A fitted model's guesses for real and hypothetical materials (not calculations):

crystal  functional  valence offset (film less substrate) [eV]
PbS(100) covered by BeO(112̄0)  ML-r²SCAN+rVV10 with HSE06 band edges  -3.90